Formula, Space group, System, Method, Remark, Ionization energy [eV]
monoclinic BiMg15ScSi7O32(010) slab, "Cm, #8", -, ML-DFT (r2SCAN), -, 5.4
cubic LiAlSn(110) slab, "F-43m, #216", -, ML-DFT (r2SCAN), -, 4.0
AgPb3I4Br9, P212121, (520) surface, ML-DFT (r2SCAN), -, 6.6
rhombohedral In2Th2UO10(0001) slab, "R-3m, #166", -, ML-DFT (r2SCAN), -, 6.6
rhombohedral Ba6SrBr14(0001) slab, "R-3, #148", -, ML-DFT (r2SCAN), -, 6.9
Zn2I5Cl, Pmma, (001) surface, ML-DFT (r2SCAN), -, 6.2
Nd2Sc2O7, Fd-3m, (211) surface, ML-r²SCAN+rVV10, 4f levels left out, 5.0
tetragonal HgAl3Sb2Te2(110) slab, "P-4m2, #115", -, ML-DFT (r2SCAN), -, 5.1
orthorhombic cesium zirconate (Cs2ZrO3), "Cmcm, #63", (100) face, ML-r²SCAN+rVV10, -, 3.4
ThTaN3, R3c, (11-20) surface, ML-DFT (r2SCAN), -, 5.3
C2SO4F4, P21/c, (010) surface, ML-r²SCAN+rVV10, -, 8.7
trigonal Tb2CI2(0001) slab, "P-3m1, #164", -, ML-DFT (r2SCAN), 4f levels left out, 5.3